Estimates, from a fitted model

# ML-estimated stiffness coefficient C44 [GPa]; ML-estimated enthalpy of formation ΔH_f [eV/atom]; ML-estimated thermal conductivity [W/(m K)]; ML-estimated incompressibility [GPa]; ML-estimated average volume per atom [Å³]
TlNiF3 36.0 -2.09 2.5 82 13.78